Surrogate-model predictions

At the ML-predicted HSE06 level, substitutional Ge on the Si site with a single Zn atom replacing C as its nearest neighbour in 4H-SiC shows a binding energy for Ge_Si(0) + Zn_C(-2) → Ge_Si–Zn_C(-2) of -0.05 eV.